These notes report only estimates from a machine-learned model of what the named methods would give, not calculations or measurements. Some random noise has been added.

Modelling Pb(001) in contact with MnP-type NiSi(011) across an interface containing S at a coverage of 1/3 ML (remark: not checked against measurements) with ML-r2SCAN, one finds that the relaxed film-substrate work of separation is 0.9 J/m2.
The ML-HSE06 interstitial detachment energy (cost of moving the added interstitial far from the cluster, all species neutral) for an extra Ni atom between lattice sites trapped by a vacancy with three N on neighbouring lattice sites in silicon is 1.6 eV.
Estimated binding energy (separated minus paired, all defects neutral) for the Mn-on-Si substitution paired with Ru at an interstitial site at nearest-neighbour distance in SiGe, ordered as zinc blende (the real alloy is random) (ML-HSE06): about 2.2 eV.
Using ML-HSE06, we find that the pair stabilization energy (energy saved by combining two neutral defects into a neutral complex) for the 1NN complex of the Ge monovacancy with one O atom in an interstitial position in rutile GeO2 is 4.3 eV.
The neutral-state binding energy that ML-HSE06 assigns to interstitial Hf as a nearest neighbour of the Sb_N substitutional defect in orthorhombic Si2N2O is 0.5 eV.
Estimated complex binding energy (sum of the two neutral formation energies minus that of the neutral pair) for a pair of adjacent defects in BN (P63/mmc) comprising the Ga-on-B substitution and one Bi atom in place of a host N atom (ML-HSE06): 2.64 eV.
ML-HSE06 | the first-neighbour pair formed by S at an interstitial site and Ru occupying one Ge site in germanium | defect binding energy (pair and separate parts all uncharged, positive means bound) | about 0.9 eV
Q: What is the ML-r2SCAN dopant segregation energy (best interface site relative to the semiconductor interior, negative if the interface is preferred) for one Ni atom in an interstitial position at the interface between Mo (bcc) and Ge(001) (remark: an idealized interface)? A: -1.9 eV.
